- cubic Ir2 O2 Ti7 in Im3̄m: ML-DFT-r2SCAN cohesive energy Ec including the spin-orbit interaction 6.13 eV atom⁻¹
- Ca10Sb3As2At5 in Cmcm: ML-r2SCAN+rVV10 cohesive energy Ec including the spin-orbit interaction 3.50 eV atom⁻¹